Estimates, from a fitted model

Columns: ML-estimated band gap [electronvolts]; ML-estimated shear modulus [GPa]; ML-estimated zero-frequency dielectric constant; ML-estimated high-frequency permittivity
EuY3AlS7: 2.0, 33.2, 14, 5.8
Cd3Ag7P5S16: 2.7, 16.1, 10, 6.0
Ce5C1.8N0.2Cl9: 2.3, 20.6, 12, 4.25
Rb2Sn0.67Ge0.33HgTe4: 1.0, 8.5, 12, 7.3
Ge0.22TeSn0.78: 0.32, 16.4, 100, 37.6
K6Li2Tb2Mo4O19: 3.9, 21.0, 9, 3.07
BaS0.8Se0.2: 3.5, 25.8, 12, 4.48
lithium lutetium selenide LiLuSe2: 2.9, 29.2, 15, 5.8
Dy(LuS2)3: 2.3, 36.3, 16, 6.3
cesium erbium mercury sulfide CsErHgS3: 3.1, 18.5, 13, 5.2
Sr3In0.97Ga0.03P3: 1.4, 27.9, 15, 8.0
Gd4Se3O4: 1.8, 37.4, 20, 7.6
V2Cu4Se6O21: 2.6, 26.0, 12, 4.24
Zn2GeMoO7: 3.7, 31.7, 9, 3.47
potassium cesium magnesium antimonide K0.3Cs0.7MgSb: 1.0, 13.9, 12, 7.1
potassium bismuth oxide KBi3O5: 2.8, 20.2, 21, 4.73
dysprosium tungsten oxide Dy2W2O7: 0.40, 81, 19, 5.5
CeSbS2Cl2: 2.0, 18.2, 22, 5.9
Sr3Tl2(SnSe4)2: 1.7, 15.0, 16, 6.6
PtSeS: 0.9, 31.9, 18, 16.2
CoBiSe2Br: 1.0, 15.9, 20, 9.3
Ca0.4Sr1.6ScSbO6: 3.9, 89, 19, 3.79
Ba1.75Cu0.5Si0.05Ge0.95Te4: 0.8, 14.8, 14, 8.0
EuYCuS3: 1.9, 32.7, 14, 6.5
CrGeSeS3: 1.4, 20.6, 10, 7.5
Ag2Sc2SiO6: 3.7, 50.1, 14, 4.02
K2SO3: 6.2, 13.3, 6.5, 2.45
calcium barium molybdenum oxide Ca0.96Ba0.04MoO4: 4.5, 37.3, 10, 3.73
Pb0.6Mg0.4Se (Fm-3m): 1.1, 27.2, 63, 12.1
neodymium yttrium platinum oxide Nd0.57Y0.43Pt0.989O3 (Pm-3m): 0.9, 62, 16, 7.2
Lu0.21Dy0.79VO4: 3.7, 53, 11, 4.00
KZn3.2Mg0.8B3O9: 3.1, 33.1, 7.0, 2.69